crystal & symmetry & system & theory & result \\
\hline
Cd2Bi2O7 & Fd-3m & - & ML-DFT (r2SCAN) & shear modulus of elasticity 63 GPa \\
Ti2AuC & P63/mmc & Au and Ti on each other's sites, charge: 0 & ML-DFT (r2SCAN) & site-exchange energy for two neighboring atoms 3.25 eV \\
Ni3Tl2Se4 & Fmmm & - & ML-DFT (r2SCAN) & predicted electronic band gap 0.27 eV \\
WMgF6 & C2/m & - & ML-r2SCAN+U & effective hole mass 17.9 m₀ \\